Formula, Space group, Theory, T_Debye [K]
orthorhombic BLaSnSe3, Pnma, ML-r²SCAN, 201